Output of a DFT surrogate for real and hypothetical materials (not first-principles results)

Calculations on CaGeTiO5 (#15) with ML-HSE06 yield a high-frequency dielectric constant of 3.94. With ML-HSE06, we obtain for SrNi2(VO4)2 (#2) a high-frequency dielectric constant of 3.95.